Estimates, from a fitted model

For each compound: ML-estimated volume per atom [Å³]; ML-estimated formation energy [eV per atom]
BP0.25As0.75: 13.1 -0.29
In2Pd: 21 -0.48
NaCuH2C3O7: 11.0 -1.31
Mn3K2Sb2H2O10: 12.5 -1.81
EuBAs2: 21 -0.65
Yb3CuTePt9 (Cmce): 17.2 -0.78
Pt0.9Ni0.1: 14.7 0.00
NiIr5C17O16: 16.9 -0.64
CaCo5I3HMoO16: 13.2 -1.37
Pt2Tl4Nb2Se13: 25 -0.49
Pd2PrB2: 14.5 -0.60
Sc5Si6Au4: 17.2 -0.77
Ca4ZnCu2N4: 16.0 -0.72
AlC12S5: 18.0 0.22
Mo2TlHoO8: 15.2 -2.34
BaKFeF6: 15.7 -3.25